Q: What does ML-DFT-r2SCAN give for orthorhombic Be2TaBO6 (space group Ibam, No. 72)?
A: The effective mass of a hole (m*h) is 1.69 m_0.

Q: What does ML-r2SCAN+rVV10 give for glassy silicon-carbon-nitrogen (54 at.% Si, 30 at.% C and 16 at.% N, 2.856 g/cm3) (remark: a learned potential made the glass)?
A: The E_form is -0.14 eV/atom.

Task: estimate the ML-r2SCAN+D3 result for amorphous Sb31Te54Se15 (remark: a learned potential made the glass).
Answer: predicted bandgap without tail states 0.96 eV

Task: estimate the ML-r2SCAN+rVV10 result for triclinic Sr8NpAs7S24 (space group P1, No. 1).
Answer: incompressibility 33.0 GPa